Surrogate-model predictions

Task: estimate the ML-predicted r2SCAN+rVV10 result for an I-4 BAsO4 (100)/P4/mmm K2PtCl4 (001) stack.
Answer: work per unit area to separate the interface into two free surfaces 0.27 J m⁻²

Q: What does ML-predicted r2SCAN+rVV10 give for an I4mm Pb2ZrTiO6 (100) [perovskite (110)]/Pnma SrHfO3 (001) stack?
A: The work per unit area to separate the interface into two free surfaces is 2.67 J m⁻².

Q: What does ML-predicted r2SCAN+rVV10 give for a Fm-3m Co2MnSn (110)/I4/mmm ZrAl3 (101) stack?
A: The work per unit area to separate the interface into two free surfaces is 3.09 J m⁻².

Q: What does ML-predicted r2SCAN+rVV10 give for Cmcm ScSi(010) on P-3m1 Pr2O2S(01-11) (remark: this method failed a lab check: work of separation)?
A: The work per unit area to separate the interface into two free surfaces is 1.31 J m⁻².

Task: estimate the ML-predicted r2SCAN+rVV10 result for a Fm-3m Au (110)/Pnma ZrGe (110) stack.
Answer: work per unit area to separate the interface into two free surfaces 2.43 J m⁻²

Q: What does ML-predicted r2SCAN+rVV10 give for a Fd-3m MgAl2O4 (111)/Fd-3m Co3O4 (111) stack?
A: The work per unit area to separate the interface into two free surfaces is 3.18 J m⁻².

Q: What does ML-predicted r2SCAN+rVV10 give for a Cmcm ZrSi (001)/C2/m TaTe2 (20-1) stack?
A: The work per unit area to separate the interface into two free surfaces is 1.05 J m⁻².

Task: estimate the ML-predicted r2SCAN+rVV10 result for a Fm-3m ThGe (100)/Fm-3m KCl (100) stack (remark: this method failed a lab check: work of separation).
Answer: work per unit area to separate the interface into two free surfaces 0.72 J m⁻²

Task: estimate the ML-predicted r2SCAN+rVV10 result for a P213 PdGa (110)/Fm-3m Co2FeAl (110) stack.
Answer: work per unit area to separate the interface into two free surfaces 3.49 J m⁻²

Task: estimate the ML-predicted r2SCAN+rVV10 result for a P63/mmc Zr (10-11)/Cccm SrGa2Te4 (010) stack (remark: this method failed a lab check: work of separation).
Answer: work per unit area to separate the interface into two free surfaces 1.65 J m⁻²

Q: What does ML-predicted r2SCAN+rVV10 give for a Pm-3m BaSnO3 (100)/R-3m GaGeTe (0001) stack?
A: The work per unit area to separate the interface into two free surfaces is 0.41 J m⁻².

Q: What does ML-predicted r2SCAN+rVV10 give for a Fd-3m Pd13Te3 (100)/P63/mmc C (0001) stack?
A: The work per unit area to separate the interface into two free surfaces is 0.64 J m⁻².

Q: What does ML-predicted r2SCAN+rVV10 give for a P6/mmm AlB2 (10-11)/Pnma Sb2Se3 (100) stack (remark: this method failed a lab check: work of separation)?
A: The work per unit area to separate the interface into two free surfaces is 0.82 J m⁻².

Task: estimate the ML-predicted r2SCAN+rVV10 result for a Pm-3m PrHg (111)/Cmcm InI (010) stack (remark: this method failed a lab check: work of separation).
Answer: work per unit area to separate the interface into two free surfaces 1.48 J m⁻²

Q: What does ML-predicted r2SCAN+rVV10 give for a P-3m1 BaMg2P2 (0001)/F-43m AlSb (111)B stack?
A: The work per unit area to separate the interface into two free surfaces is 1.13 J m⁻².

Task: estimate the ML-predicted r2SCAN+rVV10 result for a P4/mmm FePt (101)/P63mc BeO (0001)B stack (remark: this method failed a lab check: work of separation).
Answer: work per unit area to separate the interface into two free surfaces 1.22 J m⁻²

Q: What does ML-predicted r2SCAN+rVV10 give for a C2/m NbSb2 (001)/Ibam SiSe2 (110) stack (remark: this method failed a lab check: work of separation)?
A: The work per unit area to separate the interface into two free surfaces is 0.85 J m⁻².

Task: estimate the ML-predicted r2SCAN+rVV10 result for I41md NbP(001) on P63/mmc Zr3Al3C5(0001).
Answer: work per unit area to separate the interface into two free surfaces 2.98 J m⁻²

Task: estimate the ML-predicted r2SCAN+rVV10 result for a Fm-3m PmPo (100)/Pnma GaO2H (100) stack (remark: this method failed a lab check: work of separation).
Answer: work per unit area to separate the interface into two free surfaces 1 J m⁻²

Q: What does ML-predicted r2SCAN+rVV10 give for a P-6m2 WC (11-20)/Cmcm Nb2B3 (010) stack?
A: The work per unit area to separate the interface into two free surfaces is 4.28 J m⁻².

Q: What does ML-predicted r2SCAN+rVV10 give for an Im-3m Fe (110)/I4/mmm Tb2O2Te (103) stack (remark: this method failed a lab check: work of separation)?
A: The work per unit area to separate the interface into two free surfaces is 1.77 J m⁻².

Q: What does ML-predicted r2SCAN+rVV10 give for a C2/m Sr2Ru3O10 (10-1)/P4/mmm FePt (100) stack?
A: The work per unit area to separate the interface into two free surfaces is 3.74 J m⁻².

Q: What does ML-predicted r2SCAN+rVV10 give for Pnma TiSi(210) on Pm-3m CsPbF3(110) (remark: this method failed a lab check: work of separation)?
A: The work per unit area to separate the interface into two free surfaces is 0.96 J m⁻².

Task: estimate the ML-predicted r2SCAN+rVV10 result for a Fm-3m Ir (111)/Pnma Sb2Se3 (100) stack (remark: this method failed a lab check: work of separation).
Answer: work per unit area to separate the interface into two free surfaces 1.88 J m⁻²